{"compound": "intermetallic Os5Zn2GaAu2", "space_group": "P4/mmm", "method": "ML-DFT (PBEsol)", "shear modulus G [GPa]": 83}
{"compound": "intermetallic Ag3Au4In2", "space_group": "C2/m", "method": "ML-DFT (r2SCAN)", "shear modulus G [GPa]": 20}
{"compound": "manganese vanadium gallium selenide (Mn2V5GaSe12)", "space_group": "Pm", "method": "ML-DFT (r2SCAN)", "shear modulus G [GPa]": 29}
{"compound": "MnOs4", "space_group": "Pnma", "method": "ML-DFT (r2SCAN)", "shear modulus G [GPa]": 198}